Approximate values from a learned model for real and hypothetical materials

| Crystal | Symmetry | Method | Predicted E_gap [eV] |
|---|---|---|---|
| Ni4B9Br7N9Cl | P-1, no. 2 | ML-HSE | 2.81 |